Surrogate-model predictions

formula  functional  interfacial work of separation [J/m²]
GdScO3(100) [Pnma]/LaScO3(100) [Pnma] stack  ML-predicted r2SCAN+rVV10  2.9
MnAs(10-10) [P6_3/mmc]/Pd4S(110) [P-42_1c] stack  ML-predicted r2SCAN+rVV10  2.54